# Learned estimates of DFT results for real and hypothetical materials

At the ML model of a dielectric-dependent hybrid + SOC level, Ba0.5Sr0.5HfO3/Ca0.5Pb0.5SnO3 on LaScO3(001) (remark: this method failed a lab check) shows an electron barrier from the first layer into the second of -1.64 eV.
According to an ML model of a dielectric-dependent hybrid + SOC, KTa0.25Sb0.75O3/AgTa0.25Nb0.75O3 on LSAT(001) (remark: this method failed a lab check) has an electron barrier from the first layer into the second of -0.08 eV.
At the ML model of a dielectric-dependent hybrid + SOC level, β-Al1.5Ga0.5O3/β-Al0.75Ga1.25O3 on β-Al0.25In0.25Ga1.5O3(010) (remark: this method failed a lab check) shows an electron barrier from the first layer into the second of -0.68 eV.
According to an ML model of a dielectric-dependent hybrid + SOC, the junction between LaAl0.5Lu0.5O3 and LaAl0.75In0.25O3, strained to SrHf0.75Ti0.25O3 (001) (remark: this method failed a lab check) has an electron barrier from the first layer into the second of -0.58 eV.